Values estimated by a neural network for known or invented materials (not calculations)

Task: estimate the ML-r²SCAN+rVV10 result for PtSnSe3 [C2/m] (at 300 K).
Answer: isotope-pure lattice thermal conductivity (LTC) 6.9 W/mK

Task: estimate the ML-HSE06 + SOC result for AlAs/In0.125Al0.6875Ga0.1875As0.875P0.125 on In0.75Al0.25As(001) (remark: this method failed a lab check).
Answer: conduction band discontinuity ΔE<sub>c</sub> (positive if higher in In<sub>0.125</sub>Al<sub>0.6875</sub>Ga<sub>0.1875</sub>As<sub>0.875</sub>P<sub>0.125</sub>) 0.09 eV

Task: estimate the ML-HSE06 + SOC result for the In<sub>0.125</sub>Ga<sub>0.875</sub>As<sub>0.1875</sub>Sb<sub>0.8125</sub>/Ga<sub>0.4375</sub>Al<sub>0.5625</sub>Sb interface grown on GaSb(001) (remark: this method failed a lab check).
Answer: valence band discontinuity ΔE<sub>v</sub> (positive if higher in In<sub>0.125</sub>Ga<sub>0.875</sub>As<sub>0.1875</sub>Sb<sub>0.8125</sub>) 0.20 eV

Q: What does ML-r²SCAN+rVV10 with HSE06 band edges give for Fm-3m NaBr(100) on R-3m GaGeTe(0001), fit 2?
A: The valence band discontinuity ΔE<sub>v</sub> (positive if higher in NaBr) is -2.19 eV.

Q: What does ML-DFT (r2SCAN) give for a neutral Ra-site vacancy in RaAl<sub>4</sub>S<sub>7</sub> [C2/c] (Ra-rich conditions)?
A: The formation energy is 7.83 eV.

Task: estimate the ML-r²SCAN+rVV10 result for amorphous Sn4Se91S5 (remark: a learned potential made the glass).
Answer: Young's modulus E 11.8 GPa

Q: What does ML-r²SCAN with HSE06 band edges give for Si incorporated on the vanadium sublattice in Ca<sub>2</sub>V<sub>2</sub>O<sub>7</sub> [C2/m] (remark: further charges may be stable)?
A: The (+1/0) CTL above the VBM is 1.00 eV.

Q: What does ML-DFT (r2SCAN) give for VCu5Zn4 [P4/mmm]?
A: The bulk modulus B<sub>0</sub> is 136 GPa.

Q: What does ML-r²SCAN+U give for Mn<sub>4</sub>Mo<sub>2</sub>O<sub>9</sub> [Cc]?
A: The bulk modulus B<sub>0</sub> is 150 GPa.

Task: estimate the ML-r²SCAN+rVV10 result for hexagonal molybdenum disulfide (0001)/η′-Cu<sub>6</sub>Sn<sub>5</sub>(100) (remark: this method failed a lab check).
Answer: work of separation 0.56 J m-2

Q: What does an ML model of the study of a defect (r²SCAN+rVV10, against HSE06's band edges) give for N incorporated on the As sublattice in Sr<sub>3</sub>AlAs<sub>3</sub> [Cmce] (remark: further charges may be stable)?
A: The ΔH<sub>f</sub> of the defect at E<sub>F</sub> = E<sub>VBM</sub> + E<sub>g</sub>/2 in its most favorable growth limit is 1.34 eV.

Q: What does ML-r²SCAN+rVV10 give for Cs<sub>2</sub>RbCa<sub>2</sub>F<sub>7</sub> [I4/mmm]?
A: The m<sub>h</sub>* is 8.9 m_0.

Q: What does ML-r²SCAN, quasi-harmonic to first order give for CaZr5In10Cu2 [Pmm2]?
A: The average linear CTE at room temperature (r2SCAN) is 12.9 ppm/K.

Q: What does ML-DFT (PBEsol) give for In<sub>3</sub>Cu<sub>22</sub>Si<sub>2</sub>Ge<sub>7</sub> [P6<sub>3</sub>/mmc]?
A: The bulk modulus B<sub>0</sub> is 128 GPa.

Q: What does ML-r²SCAN+U+rVV10 give for BiZn<sub>2</sub>FeTi<sub>2</sub>(PO<sub>4</sub>)<sub>6</sub> [R3]?
A: The electron effective mass m* is 38 m_0.

Q: What does ML-DFT (r2SCAN) give for Ti<sub>4</sub>Os<sub>3</sub>O<sub>14</sub> [Pnnm]?
A: The ΔE<sub>f</sub> is -2.32 eV atom⁻¹.